These calculated values have been blurred a little, so none is exact

Formula; Space group; Case; Theory; Remark; Result
BN; -; Mg_B–V_B complex carrying total charge -4, zinc-blende; approximate r2SCAN; The guest and the vacancy have formal charges of one sign, so they may repel, and be kept together only by the definition; migration barrier (in all three dimensions) 3.33 eV
HfO2; -; N substituting O and migrating via a O vacancy in charge state -1, monoclinic; approximate HSE06; -; migration barrier (along [0 1 0]) 3.07 eV
SiC; -; interstitial Mg atom carrying total charge +2, 4H; approximate HSE06; -; long-range migration barrier (within the (0 0 1) plane) 2.7 eV
theta-Al2O3; -; one Hf atom in place of a host Al atom next to the N-on-O substitution; approximate HSE06; -; energy lowering upon pairing, Hf_Al(+1) + N_O(+1) → Hf_Al–N_O(+2) -1.16 eV
Si-I; -; Se_Si-V_Si complex; approximate HSE06; -; binding energy (positive if they attract) (Se_Si(+1) + v_Si(-1) → Se_Si–v_Si(0)) 2.85 eV
wurtzite AlN; -; single H interstitial and Mg at a site normally held by Al side by side; approximate HSE06; -; fixed-charge binding energy for Mg_Al(-1) + H_i(-1) → Mg_Al–H_i(-2) -0.53 eV
hexagonal GaN; -; Ge_Ga-Sn_Ga pair; approximate HSE06; -; binding energy, neutral complex from neutral partners -0.76 eV
Ga2O3; C2/m; Zn_Ga–V_Ga pair with charge -4, β-phase; approximate r2SCAN; The guest and the vacancy have formal charges of one sign, so they may repel, and be kept together only by the definition; activation energy for migration (along [0 0 1]) 2 eV
β-Si3N4; -; H(i) in the +1 charge state; approximate r2SCAN; -; activation energy for migration (along [0 0 1]) 1.63 eV
crystalline InGaZnO4, with Ga and Zn ordered in rows; -; W at an In site next to a H interstitial; approximate HSE06; at or just beyond a band edge in HSE06; +2/+1 level relative to the VBM 3.53 eV
alpha-quartz SiO2; -; Hf_Si substitutional defect paired with As on the Si sublattice at nearest-neighbour distance; approximate HSE06; -; neutral-state association energy 0.72 eV
fluorite CaF2; -; +1 state of K atom at an interstitial site; approximate r2SCAN; -; activation energy for migration (in all three dimensions) 2.25 eV
HfZrO4; Pc; one H atom in an interstitial position and a single Sr atom replacing Hf side by side, an ordered alloy; approximate HSE06; the host may rearrange around Sr_Hf–H_i(+1); energy gain upon Sr_Hf(0) + H_i(+1) → Sr_Hf–H_i(+1) 0.55 eV
monoclinic ZrO2; -; complex of Ga at a Zr site and La in place of one Zr atom; approximate HSE06; the host may rearrange around Ga_Zr–La_Zr(0); position of the 0/-2 level above the VBM 1.45 eV
bulk 2H-MoS2; -; extra, interstitial hydrogen atom beside an O_S substitution; approximate HSE06; -; binding energy associated with O_S(0) + H_i(+1) → O_S–H_i(+1) 0.84 eV
rhombohedral LaAlO3; -; Mg_Al-N_O pair; approximate HSE06; -; binding energy (positive if they attract) (Fermi level at the conduction band's bottom) -0.58 eV
GeO2; P42/mnm; vacancy-assisted F on O sites (with V_O) in charge state +3, rutile; approximate r2SCAN; The guest and the vacancy have formal charges of one sign, so they may repel, and be kept together only by the definition; energy barrier for diffusion (excluding formation) (along [0 0 1]) 2.15 eV